Neural-network predictions for known or invented materials:

Calculations on the (112) surface of NbTe4 [P4/mcc] with ML-r²SCAN+rVV10 yield a specific surface energy of 0.34 J m⁻². Calculations on HfSe2 monolayer in contact with Ru(10-10) with ML-r²SCAN+rVV10 yield an unrelaxed work of adhesion of 1.51 J m⁻².